# Neural-network predictions for materials that may not exist (not simulated directly)

[ML-r²SCAN+rVV10] BaBi12Pd4 (Im-3, No. 204), (110) face: E_surf = 0.65 J/m2
[ML-r²SCAN] MoPd4Ta (P-3m1, No. 164), (10-10) face: E_surf = 2.06 J/m2
[ML-r²SCAN] Ga4Hg (I4/m, No. 87), (100) face: E_surf = 0.39 J/m2
[ML-r²SCAN] Mg6ZnCd2SiPd14 (Cm), (110) surface: E_surf = 1.32 J/m2
[ML-RPBE] gallium antimonide (Cmcm, No. 63), (010) face: E_surf = 0.09 J/m2
[ML-r²SCAN] N3RbZr2 (P-3m1, No. 164), (01-11) face: E_surf = 0.95 J/m2
[ML-r²SCAN] Cl3Eu2F13 (P-1, No. 2), (010) face: E_surf = 0.15 J/m2
[ML-r²SCAN+rVV10] BaH2N (P4/mbm, No. 127), (101) face: E_surf = 0.43 J/m2